Estimated by a model fitted to DFT

wurtzite CuI(10-10) covered by rhombohedral RbHoS₂(0001) by ML-predicted r2SCAN+rVV10 → interface separation energy 0.27 J m⁻²
cubic ScPdSb(100) covered by rutile RuO₂(110) by ML-predicted r2SCAN+rVV10 (remark: this method failed a lab check: work of separation) → interface separation energy 2.71 J m⁻²
hexagonal K₃Sb(0001) covered by hexagonal NbN(10-12) by ML-predicted r2SCAN+rVV10 (remark: this method failed a lab check: work of separation) → interface separation energy 1.15 J m⁻²
Fm-3m DyH2(110) on P63/mmc Tm(10-10) by ML-predicted r2SCAN+rVV10 → interface separation energy 1.79 J m⁻²
cubic Ir(100) covered by TaN(11-20) [P-62m] by ML-predicted r2SCAN+rVV10 → interface separation energy 2.88 J m⁻²
P-6m2 TaN(10-10) on C2/c CaGa4O7(100) by ML-predicted r2SCAN+rVV10 (remark: this method failed a lab check: work of separation) → interface separation energy 1.67 J m⁻²
perovskite Ti₃AlC(111) covered by cubic MgPd(111) by ML-predicted r2SCAN+rVV10 → interface separation energy 3.31 J m⁻²
I4/mcm TiSb2(101) on P6/mmm LaZn5(10-10) by ML-predicted r2SCAN+rVV10 → interface separation energy 2.12 J m⁻²
C15 NdPt₂(111) covered by cubic BaMoO₃(111) by ML-predicted r2SCAN+rVV10 → interface separation energy 4.08 J m⁻²
tetragonal YPO₄(110) covered by orthorhombic CrB(021) by ML-predicted r2SCAN+rVV10 (remark: this method failed a lab check: work of separation) → interface separation energy 1.53 J m⁻²
tetragonal BaCu₂O₂(112) covered by orthorhombic AgCuS(001) by ML-predicted r2SCAN+rVV10 → interface separation energy 1.29 J m⁻²
Ni(001) on ReB2(10−10) (rhenium diboride structure) by ML-predicted r2SCAN+rVV10 (remark: this method has passed no lab check, and failed one on pairs that react) → work of interfacial separation per unit area 5.19 J m⁻²
cubic Tl₂PtCl₆(110) covered by tetragonal Fe₂B(101) by ML-predicted r2SCAN+rVV10 (remark: this method failed a lab check: work of separation) → interface separation energy 1.11 J m⁻²
Pnma TiSi(001) on Ibam Ba2ZnAs2(110) by ML-predicted r2SCAN+rVV10 (remark: this method failed a lab check: work of separation) → interface separation energy 1.11 J m⁻²
rhombohedral La₄Ti₃O₁₂(0001) covered by α2-Ti₃Al(0001) by ML-predicted r2SCAN+rVV10 (remark: this method failed a lab check: work of separation) → interface separation energy 2.19 J m⁻²
tetragonal Ba₄As₂O(001) covered by rhombohedral Bi₂Te₂Se(0001) by ML-predicted r2SCAN+rVV10 → interface separation energy 0.51 J m⁻²
hexagonal Pm(0001) covered by tetragonal Hf₃Te₂(001) by ML-predicted r2SCAN+rVV10 → interface separation energy 1.44 J m⁻²
MAX-phase Ti₂AlN(0001) covered by tetragonal FePd(001) by ML-predicted r2SCAN+rVV10 → interface separation energy 5.31 J m⁻²
tetragonal PdHg(110) covered by hexagonal TaS₂(0001) by ML-predicted r2SCAN+rVV10 → interface separation energy 1 J m⁻²
monoclinic ZnWO₄(111) covered by hexagonal NbN(10-10) by ML-predicted r2SCAN+rVV10 (remark: this method failed a lab check: work of separation) → interface separation energy 0.63 J m⁻²
P-3m1 Sc2C(01-11) on P4/nmm ThOS(001) by ML-predicted r2SCAN+rVV10 (remark: this method failed a lab check: work of separation) → interface separation energy 1.21 J m⁻²
hexagonal SrPd₅(10-10) covered by hexagonal Ta₂AlC(0001) by ML-predicted r2SCAN+rVV10 → interface separation energy 5.01 J m⁻²
Im-3m Mo(110) on I4/mmm HfH2(101) by ML-predicted r2SCAN+rVV10 → interface separation energy 3.62 J m⁻²
Y(0001)–orthorhombic perovskite-type YAlO₃(010) interface by ML-predicted r2SCAN+rVV10 (remark: this method failed a lab check: a work of adhesion's change between two substrates) → work of interfacial separation per unit area 3.16 J m⁻²